Values estimated by a neural network for real and hypothetical materials (not calculations)

[ML-HSE06] Ag8Ga7FeO16 in No. 166: estimated energy gap = 2.12 eV
[ML-HSE06] Pb7Bi4S13 in No. 93: estimated energy gap = 1.42 eV
[ML-HSE06] K5CuO2S in P4/mmm: estimated energy gap = 2.70 eV
[ML-HSE06] PaNS in No. 129: estimated energy gap = 0.96 eV
[ML-HSE06] Hf3ScTi12N16 in No. 127: estimated energy gap = 0.00 eV
[ML-HSE06] Sr6PdPbO8 in P-6m2: estimated energy gap = 1.89 eV
[ML-HSE06] C28H24CoN6O8 in No. 2: estimated energy gap = 3.31 eV
[ML-HSE06] C16H13Cl2N3S in No. 15: estimated energy gap = 3.55 eV
[ML-HSE06] MgZrAt2I2Br3 in No. 9: estimated energy gap = 1.47 eV
[ML-HSE06] Rb4Y3ZrS8 in No. 166: estimated energy gap = 0.00 eV
[ML-HSE06] BaVRhP2 in No. 119: estimated energy gap = 0.00 eV
[ML-HSE06] Pb2HfSiSe6 in No. 146: estimated energy gap = 1.59 eV